CdAg4IrPd2F18 is associated with an ML-estimated highest optical phonon frequency of 559 cm⁻¹.
the barium strontium tin selenide BaSrSnSe4 (No. 11) is associated with an ML-estimated bandgap of 1.73 eV.